# Output of a DFT surrogate for materials that may not exist

Q: What does ML-r²SCAN give for TaLi5 in P6322?
A: The reflectance at 633 nm is 67 %.

Task: estimate the ML-r2SCAN+rVV10 result for Ge2BiSe2S in P-3m1.
Answer: reflectance at 633 nm 48 %

Task: estimate the ML-r²SCAN result for GdSi in Pnma.
Answer: reflectance at 633 nm 43 %

Q: What does ML-r²SCAN give for Nb18Fe9Pt in Pnma?
A: The reflectance at 633 nm is 62 %.

Q: What does ML-r²SCAN give for CaNbVNi2 in P3m1?
A: The reflectance at 633 nm is 52 %.

Task: estimate the ML-r²SCAN result for Ac2MgIn in Fm-3m.
Answer: reflectance at 633 nm 60 %

Q: What does ML-r²SCAN give for Ca4Ga8GeAu5 in P1?
A: The reflectance at 633 nm is 61 %.

Task: estimate the ML-r²SCAN result for Nb5Zn4 in I4/m.
Answer: reflectance at 633 nm 56 %

Task: estimate the ML-r²SCAN result for MnGaAl2 in I4/mmm.
Answer: reflectance at 633 nm 62 %

Q: What does ML-r²SCAN give for SrMgIr2 in Pnma?
A: The reflectance at 633 nm is 48 %.

Q: What does ML-r²SCAN give for YGe in Cmcm?
A: The reflectance at 633 nm is 40 %.

Q: What does ML-r²SCAN give for LaPdCu2 in R-3m?
A: The reflectance at 633 nm is 54 %.